Estimates, from a fitted model

# ML-estimated band gap [eV]; ML-estimated volume per atom [Å³ per atom]; ML-estimated heat of formation [eV/at.]; ML-estimated bulk modulus [GPa]
Ba0.03Mg0.97Cd4S5 | 2.84 24 -1.0 59
Li1.1Sb0.1Se1.9 | 1.52 22 -0.77 27.3
Ag5MoKLa2O9 | 2.40 15.7 -1.8 78
Ge3Bi1.9Sb0.1Te6 | 0.28 29 -0.23 38.0
Bi2O2.6Se0.4 | 1.93 17.8 -1.2 44.7
Cs3Sb1.19Bi0.81Cl9 | 2.81 33 -1.6 15.0
Ba2V4Hf3O18 | 2.91 15.6 -3.1 59
K0.95Na0.05GaSe2 | 2.66 28 -1.1 24.6
LiErSSe | 3.11 22 -2.0 50.0
CuInS0.6Se1.4 | 1.10 23 -0.54 59
BaZrS0.46Se2.54 | 1.31 27 -1.9 60
Cd0.06Ba1.94GdInTe5 | 1.38 35 -1.4 31.5
Ca1.95Ce0.05Si | 1.30 28 -0.56 40.8
Ho4Sr3O9 (R3) | 5.47 15.7 -3.6 118
Zn2VInO6 (P-1) | 2.80 12.0 -2.0 121
CaCdSi2O6 | 5.71 11.9 -2.9 108
HoSI | 3.57 32 -2.1 24.6
Au7O4.75I0.25F11 (C2) | 1.99 14.6 -0.75 41.0
Ga2Co0.92Fe0.08O4 | 3.30 10.5 -2.0 204
CsLi3B4S8 | 3.71 21 -1.0 22.2
BiCaSe2Br | 1.10 29 -1.3 33.6
Nd2Cs3Br9 | 4.88 37 -2.2 14.7
Rb2Mg3S4 | 4.33 25 -1.6 32.2
RbZnN | 1.27 19.5 -0.15 50
CdAl2S3.5O0.5 | 3.78 22 -1.4 50
MgLaPO (P4/nmm) | 2.10 19.1 -2.3 81
BaNdSeO | 1.54 25 -2.7 64
Ba0.25Sr0.75Si2PtO6 | 2.99 13.3 -2.7 89
Ti0.1Ge0.9O2 | 4.25 11.9 -2.0 107
K0.96Li0.04B3P2S10 | 3.43 22 -0.59 17.3
InBi1.94Ti0.06ClO4 (P4/mmm) | 2.49 16.1 -1.5 74
GaSe0.85Te0.15 | 1.91 25 -0.78 35.4